compound & symmetry & theory & E(next same-spin CB) − E(lowest CB) [eV] \\
\hline
Zn$_{10}$Os$_{14}$WO$_{48}$ & P4/m, tetragonal & ML-r2SCAN meta-GGA & 0.0 \\
BaDy2MnSe5 & I4/mcm & ML-r²SCAN+rVV10 & 0.3 \\
CrZrO$_{3}$(OH) & Pmc2$_{1}$, orthorhombic & ML-r²SCAN+U & 0.0 \\
HgNiRuF$_{6}$ & C2/c, monoclinic & ML-r²SCAN+U & 0.0 \\